These calculated values have been blurred a little, so none is exact

[approximate HSE06] alpha-Al2O3, Ca–vacancy complex (Ca_Al–V_O): complex binding energy (n-type limit, EF = Ec, isolated defects minus complex) = 0.76 eV
[approximate HSE06] rutile GeO2 (P42/mnm), Sb on Ge's site next to Sb on Ge's site: complex binding energy (n-type limit, EF = Ec, isolated defects minus complex) = -0.54 eV
[approximate HSE06] cubic GaP, O–Te complex (O_P–Te_P) (remark: the host may rearrange around O_P–Te_P(0)): complex binding energy (neutral defects, isolated defects minus complex) = 1.45 eV
[approximate HSE06] cubic Y2O3 (Ia-3, #206), Al–H complex (Al_Y–H_i): complex binding energy ((Al_Y–H_i)⁻ from Al_Y⁰ + H_i⁻, isolated defects minus complex) = -0.39 eV
[approximate HSE06] 4H-SiC, Al–O complex (Al_Si–O_i): complex binding energy ((Al_Si–O_i)³⁻ from Al_Si⁻ + O_i²⁻, isolated defects minus complex) = -0.46 eV
[approximate HSE06] Si-I, N–C complex (N_Si–C_i): complex binding energy (p-type limit, EF = Ev, isolated defects minus complex) = 2.9 eV
[approximate HSE06] cubic C (Fd-3m, #227), Ge–vacancy complex (Ge_C–V_C): complex binding energy ((Ge_C–V_C)⁻ from Ge_C⁰ + V_C⁻, isolated defects minus complex) = 6.04 eV
[approximate HSE06] wurtzite ZnO, Cu–vacancy complex (Cu_Zn–V_Zn): complex binding energy (n-type limit, EF = Ec, isolated defects minus complex) = 0.3 eV
[approximate HSE06] rhombohedral LaAlO3, N–vacancy complex (N_O–V_La): complex binding energy ((N_O–V_La)³⁻ from N_O⁰ + V_La³⁻, isolated defects minus complex) = -0.07 eV
[approximate HSE06] wurtzite AlN (P63mc), Ca on Al's site next to a vacancy of Al (remark: the host may rearrange around Ca_Al–v_Al(0); Ca_Al–v_Al can rearrange into a lower defect; v_Al can rearrange into a lower defect): complex binding energy ((Ca_Al–V_Al)⁰ from Ca_Al⁰ + V_Al⁰, isolated defects minus complex) = 1.43 eV
[approximate HSE06] beta-Ga2O3, Fe–Li complex (Fe_Ga–Li_i): complex binding energy ((Fe_Ga–Li_i)⁺ from Fe_Ga⁰ + Li_i⁺, isolated defects minus complex) = -0.08 eV
[approximate HSE06] low quartz (SiO2), S–O complex (S_O–O_i): complex binding energy ((S_O–O_i)²⁻ from S_O⁰ + O_i²⁻, isolated defects minus complex) = 1.19 eV
[approximate HSE06] bixbyite In2O3 (Ia-3, #206), N–W complex (N_O–W_In): complex binding energy ((N_O–W_In)⁴⁺ from N_O⁺ + W_In³⁺, isolated defects minus complex) = -0.28 eV
[approximate HSE06] polar orthorhombic HfO2 (Pca21, #29), Al–La complex (Al_Hf–La_Hf) (remark: the host may rearrange around Al_Hf–La_Hf(0)): complex binding energy ((Al_Hf–La_Hf)⁰ from Al_Hf⁰ + La_Hf⁰, isolated defects minus complex) = 1.38 eV
[approximate HSE06] monoclinic InGaZnO4 (P2/m, #10), Mg–Zn complex (Mg_Zn–Zn_Ga), modeled as an ordered alloy: complex binding energy (EF = Ev + Eg/2, isolated defects minus complex) = -0.04 eV
[approximate HSE06] rutile TiO2 (P42/mnm, #136), Al–Nb complex (Al_Ti–Nb_Ti) (remark: sensitive to the host's soft mode): complex binding energy (neutral defects, isolated defects minus complex) = 3.1 eV